Approximate values from a learned model for known or invented materials.

## Pb$_{0.48}$Si$_{0.32}$Hf$_{0.2}$O$_{1.52}$ glass
ML-r2SCAN with HSE06's shift results
remark: a learned potential made the glass; this method failed a lab check
predicted Tauc gap energy E$_T$: 3.70 eV

## amorphous La62B27Zr11 oxide
ML-r2SCAN with HSE06's shift results
remark: a learned potential made the glass; this method failed a lab check
predicted Tauc gap energy E$_T$: 5.41 eV